# Values estimated by a neural network for possibly hypothetical materials

monolayer MoSe2 on PtTe2 by ML-r2SCAN+rVV10 with HSE06 band edges (remark: this method failed a lab check) → electron barrier 0.6 eV
single-layer ZrSe2 on a VSe2 electrode by ML-r2SCAN+rVV10 with HSE06 band edges (remark: this method failed a lab check) → electron barrier 0.4 eV
single-layer PtS2 on a Co (0001) electrode by ML-r2SCAN+rVV10 with HSE06 band edges (remark: this method failed a lab check) → electron barrier 1.2 eV
single-layer α-In2Se3 (tetrahedral In down) on a Ru (10-11) electrode by ML-r2SCAN+rVV10 with HSE06 band edges (remark: this method failed a lab check) → electron barrier 0.3 eV